Neural-network predictions for possibly hypothetical materials (not simulated directly)

[ML-r2SCAN with HSE06's shift] amorphous Sb5Se75S20 (remark: a learned potential made the glass; this method failed a lab check): estimated optical band gap (Tauc) = 1.5 eV
[ML-r2SCAN meta-GGA] Zr3RbTe2 (1 0 0) [P4/nmm]: surface energy σ = 0.7 J m-2
[ML-r2SCAN+rVV10] orthorhombic SrCaSi(001)/hexagonal MoSe2(0001) junction (remark: this method failed a lab check): work of separation (WoS) = 0.6 J m-2
[ML-r2SCAN meta-GGA] amorphous P37C50H13 at 2.248 g/cm³ (remark: a learned potential made the glass): static dielectric constant = 10